Surrogate-model predictions for real and hypothetical materials (not simulated directly):

| Compound | Symmetry | Case | Theory | Phonon thermal conductivity [W m⁻¹ K⁻¹] |
|---|---|---|---|---|
| CaPd2O3 | I41/amd | at 300 K | ML-r2SCAN | 10.1 |